At the ML-r²SCAN level, Sr9W4O3 (space group P63/mmc) shows a ρλ product along the best axis of 40 ×10⁻¹⁶ Ω m².

At the ML-r²SCAN level, As8Ga6SiZn (space group F-43m) shows an electron–LO-phonon coupling constant αe of 0.05.